Surrogate-model predictions

| compound | system | functional | remark | thermodynamic charge transition level (+3/+2) from the valence band [eV] |
|---|---|---|---|---|
| monoclinic HfO2 | I on the O site next to a Cr_i interstitial | estimated HSE06 | shallow levels aren't counted | 2.59 |